Surrogate-model predictions

With ML-predicted r2SCAN+rVV10, we obtain for F-43m BeS(110) with an Imm2 Cu2SnTe3(010) overlayer (remark: this method failed a lab check: work of separation) an interfacial work of separation of 0.24 J m-2.
Calculations on Cmcm TaB(010) with a P42/mnm TaO2(100) overlayer with ML-predicted r2SCAN+rVV10 yield an interfacial work of separation of 3.12 J m-2.